Estimates for ideal, clean interfaces

ML-estimated r²SCAN+rVV10 predicts that YB2(10-10) covered by HfGe2(021) has a separation work of 3.37 J m⁻².
ML-estimated r²SCAN+rVV10 predicts that PtGe2(010) covered by ZrGe2(010) has a separation work of 2.37 J m⁻².
ML-estimated r²SCAN+rVV10 predicts that InGaP2(001) [zincblende (100)] covered by KMgF3(100) has a separation work of 0.69 J m⁻².
ML-estimated r²SCAN+rVV10 gives Gd3NbO7(111) covered by MgCu2(111) (remark: this method failed a lab check: work of separation) a separation work of 1.85 J m⁻².